Estimated by a model fitted to DFT

HgCdO2 (11-1) [C2/m] with a ScTaO4 (010) [P2/c] overlayer / ML-predicted r2SCAN+rVV10 / work of separation W_sep 1.19 J m⁻²
P6/mmm ZrB2(11-20) on Fm-3m Rh(111) / ML-predicted r2SCAN+rVV10 / work of separation W_sep 5.1 J m⁻²
I4/mmm WSi2(001) on Fd-3m Lu2Ti2O7(100) / ML-predicted r2SCAN+rVV10 (remark: this method failed a lab check: work of separation) / work of separation W_sep 1.73 J m⁻²
F-43m TiPtGe(110) on Imma NiFe2O4(100) [spinel (110)] / ML-predicted r2SCAN+rVV10 / work of separation W_sep 2.82 J m⁻²
CoSi (001)/Mg (0001) interface / ML-predicted r2SCAN+rVV10 (remark: this method has passed no lab check, and failed one on pairs that react) / work of separation W_sep 2.24 J m⁻²
ZrN (110)/Au (001) interface / ML-predicted r2SCAN+rVV10 (remark: this method has passed no lab check, and failed one on pairs that react) / work of separation W_sep 2.74 J m⁻²
YVO4 (100)/Zn (0001) interface / ML-predicted r2SCAN+rVV10 (remark: this method failed a lab check: a work of adhesion's change between two substrates) / work of separation W_sep 0.47 J m⁻²
WSi2 (101) [I4/mmm] with a NiSb (10-10) [P63/mmc] overlayer / ML-predicted r2SCAN+rVV10 / work of separation W_sep 1.43 J m⁻²
AgI (100) [F-43m] with a CdS (10-10) [P63mc] overlayer / ML-predicted r2SCAN+rVV10 / work of separation W_sep 0.39 J m⁻²
LaSe (100) [Fm-3m] with a HfMo2 (100) [Fd-3m] overlayer / ML-predicted r2SCAN+rVV10 / work of separation W_sep 2.03 J m⁻²
Ir3Ge7 (110) [Im-3m] with a Pd (111) [Fm-3m] overlayer / ML-predicted r2SCAN+rVV10 / work of separation W_sep 3.51 J m⁻²
MgCN2 (01-12) [R-3m] with a GeAsSe (001) [Pnna] overlayer / ML-predicted r2SCAN+rVV10 / work of separation W_sep 0.27 J m⁻²
KH (110) [Fm-3m] with a BaHCl (001) [P4/nmm] overlayer / ML-predicted r2SCAN+rVV10 / work of separation W_sep 0.24 J m⁻²
Ti-terminated Ti2AlN (0001)/Sr (001) interface / ML-predicted r2SCAN+rVV10 (remark: this method has passed no lab check, and failed one on pairs that react) / work of separation W_sep 1.84 J m⁻²
V (100) [Im-3m] with a Ti3SiC2 (10-12) [P63/mmc] overlayer / ML-predicted r2SCAN+rVV10 / work of separation W_sep 4.6 J m⁻²
LaCuO3 (10-14) [R-3c] with a LaRh2 (110) [Fd-3m] overlayer / ML-predicted r2SCAN+rVV10 / work of separation W_sep 3.97 J m⁻²
BaNbO3 (100) [Pm-3m] with a Ni3Si (111) [Pm-3m] overlayer / ML-predicted r2SCAN+rVV10 / work of separation W_sep 2.18 J m⁻²
MoP2 (010) [Cmc21] with a TaB (010) [Cmcm] overlayer / ML-predicted r2SCAN+rVV10 / work of separation W_sep 3.86 J m⁻²
Fm-3m ThN(100) on I41/a CaMoO4(001) / ML-predicted r2SCAN+rVV10 (remark: this method failed a lab check: work of separation) / work of separation W_sep 1.89 J m⁻²
Cu2ZnSiTe4 (001) [I-42m] with a Cr3C2 (001) [Pnma] overlayer / ML-predicted r2SCAN+rVV10 (remark: this method failed a lab check: work of separation) / work of separation W_sep 1.94 J m⁻²
GeO2 (10-11) [P3121] with a Fe (110) [Im-3m] overlayer / ML-predicted r2SCAN+rVV10 (remark: this method failed a lab check: work of separation) / work of separation W_sep 2.08 J m⁻²
RuO2 (110) [P42/mnm] with an YSi2 (001) [I41/amd] overlayer / ML-predicted r2SCAN+rVV10 / work of separation W_sep 3.1 J m⁻²
NaInSe2 (10-14) [R-3m] with a ScAlN2 (110) [Pmc21] [wurtzite (10-10)] overlayer / ML-predicted r2SCAN+rVV10 / work of separation W_sep 0.83 J m⁻²
LaSF (001) [P4/nmm] with a Ta2Si (101) [I4/mcm] overlayer / ML-predicted r2SCAN+rVV10 (remark: this method failed a lab check: work of separation) / work of separation W_sep 1.75 J m⁻²
Cu (110) [Fm-3m] with a NbAs (101) [I41md] overlayer / ML-predicted r2SCAN+rVV10 / work of separation W_sep 2.6 J m⁻²
P-6m2 NbN(10-12) on C2/m BiSe2(100) / ML-predicted r2SCAN+rVV10 (remark: this method failed a lab check: work of separation) / work of separation W_sep 3.32 J m⁻²
BaPdS2 (110) [Cmcm] with a CuInSe2 (101) [I-42d] overlayer / ML-predicted r2SCAN+rVV10 / work of separation W_sep 0.53 J m⁻²
Fd-3m ZrW2(110) on Pm-3m SrMg(110) / ML-predicted r2SCAN+rVV10 / work of separation W_sep 2.36 J m⁻²
TiO2 (101) [I41/amd] with a Zn2PN3 (100) [Cmc21] overlayer / ML-predicted r2SCAN+rVV10 / work of separation W_sep 0.71 J m⁻²
LaMg3 (111) [Fm-3m] with a Rh (111) [Fm-3m] overlayer / ML-predicted r2SCAN+rVV10 / work of separation W_sep 3.9 J m⁻²
Cs2TeCl6 (111) [Fm-3m] with a Ta (110) [Im-3m] overlayer / ML-predicted r2SCAN+rVV10 (remark: this method failed a lab check: work of separation) / work of separation W_sep 2.05 J m⁻²
Cd (0001) [P63/mmc] with a LaPd3 (100) [Pm-3m] overlayer / ML-predicted r2SCAN+rVV10 / work of separation W_sep 2.65 J m⁻²